Values estimated by a neural network for possibly hypothetical materials (not simulated directly):

With ML-DD-RSH-CAM, we obtain for La on Cd's site in Mg2CdZnS4 (P-1) (remark: further charges may be stable) a (+/0) defect level above the top of the valence band of 4.1 eV.
With an ML model of a learned potential, we obtain for amorphous (Ta2O5)0.48(La2O3)0.47(Y2O3)0.05 a ρ_mass of 6.1 g cm⁻³.
Calculations on RaBa4Nb2O9 (#107) with ML-r²SCAN yield a bulk modulus of 100 GPa.
With ML-GGA-PBEsol, we obtain for a Sc3Al6Ag3SnGe2(012) slab (#1) a work function Φ of 4.2 eV.
With ML-r²SCAN, we obtain for an Y3Mg3Si3BAu4(110) slab (#3) a work function Φ of 3.6 eV.
With an ML model of a dielectric-dependent hybrid + SOC, we obtain for sodium niobate/NaNb0.75Sb0.25O3 grown on SrTiO3(001) (remark: this method failed a lab check) a valence band offset Ev(NaNbO3) − Ev(NaNb0.75Sb0.25O3) of 0.2 eV.
Calculations on Na2TlGa2AgS6 (#186) with ML-r2SCAN and r2SCAN+rVV10 yield an ε_inf of 5.9.
Calculations on LiSr4B3N6 (#229) with ML-r²SCAN yield an ε_inf of 3.9.
With ML-HSE06, we obtain for the (31-1) surface plane of pavonite (AgBi3S5) (from the bulk band edges) a valence band maximum below the vacuum level of 5.0 eV.
Calculations on ZnF2 (P3121) with ML-HSE06 yield an estimated VBM–CBM gap of 6.3 eV.
Calculations on amorphous As41Te59 (at.%) with an ML model of a learned potential yield a ρ_mass of 5.4 g cm⁻³.
With ML-HSE06, we obtain for a Cu2Zr3O8(110) slab (#12) (from the bulk band edges) a valence band maximum below the vacuum level of 7.6 eV.
Calculations on La6LuInO12 (P-4m2) with ML-r²SCAN (remark: without LO-TO splitting) yield a highest optical phonon frequency at Γ of 565 cm⁻¹.
With ML-r²SCAN, we obtain for amorphous alumina with a crystalline Ta3NbN4 overlayer, with 2 interfacial O atoms per nm² (remark: a learned potential made the glass) an unrelaxed work of adhesion of 3.0 J/m2.
Calculations on Ca4NTe2 (#139) with ML-r²SCAN yield an estimated VBM–CBM gap of 0.0 eV.
With ML-r²SCAN, we obtain for Sr6NbO8 (#166) an electron effective mass of 1.5 mₑ.